Calculated results with some random noise added

At the approximate HSE06 hybrid DFT level, the C<sub>Al</sub>–Hf<sub>Al</sub> center in alpha-Al<sub>2</sub>O<sub>3</sub> (remark: C_Al–Hf_Al(-2) has rearranged away from the named sites; the host may rearrange around C_Al(-3)) shows an E<sub>bind</sub> (isolated defects minus complex) for C<sub>Al</sub>[-3] + Hf<sub>Al</sub>[+1] ⇌ (C<sub>Al</sub>-Hf<sub>Al</sub>)[-2] of 2.54 eV.
According to approximate HSE06 hybrid DFT, the C<sub>Si</sub>–P<sub>Si</sub> center in diamond cubic Si [Fd-3m] has an E<sub>bind</sub> (isolated defects minus complex) for C<sub>Si</sub>[0] + P<sub>Si</sub>[+1] ⇌ (C<sub>Si</sub>-P<sub>Si</sub>)[+1] of -0.83 eV.
According to approximate HSE06 hybrid DFT, the O<sub>C</sub>–H<sub>i</sub> center in 3C-SiC has an E<sub>bind</sub> (isolated defects minus complex) for neutral defects of 2.43 eV.
At the approximate HSE06 hybrid DFT level, the Mo<sub>In</sub>–Sn<sub>In</sub> center in bixbyite In<sub>2</sub>O<sub>3</sub> [Ia-3] shows an E<sub>bind</sub> (isolated defects minus complex) for neutral defects of -0.16 eV.
At the approximate HSE06 hybrid DFT level, Mo on W's site next to P on Se's site in 2H-WSe2 [P63/mmc] shows an E<sub>bind</sub> (isolated defects minus complex) for p-type limit, E<sub>F</sub> = E<sub>v</sub> of 0.03 eV.
At the approximate HSE06 hybrid DFT level, Hf on Al's site next to Si on Al's site in wurtzite AlN [P63mc] shows an E<sub>bind</sub> (isolated defects minus complex) for Hf<sub>Al</sub>[-1] + Si<sub>Al</sub>[+1] + e⁻ ⇌ (Hf<sub>Al</sub>-Si<sub>Al</sub>)[-1] of 0.85 eV.
At the approximate HSE06 hybrid DFT level, the Cl<sub>O</sub>–Si<sub>Zr</sub> center in m-ZrO<sub>2</sub> shows an E<sub>bind</sub> (isolated defects minus complex) for E<sub>F</sub> = E<sub>v</sub> + E<sub>g</sub>/2 of 1.33 eV.
According to approximate HSE06 hybrid DFT, Y on Hf's site next to interstitial H in monoclinic HfO2 [P21/c] has an E<sub>bind</sub> (isolated defects minus complex) for Y<sub>Hf</sub>[0] + H<sub>i</sub>[+1] ⇌ (Y<sub>Hf</sub>-H<sub>i</sub>)[+1] of -0.16 eV.